ML-r2SCAN predicts that KRb5H2Se2Cl12 (space group P-1) has a r2SCAN-calculated ε$_{inf}$ of 2.76.
ML-r2SCAN gives Rb$_{3}$NaTe$_{6}$Rh$_{4}$Se$_{2}$ (space group No. 129) a r2SCAN-calculated ε$_{inf}$ of 11.4.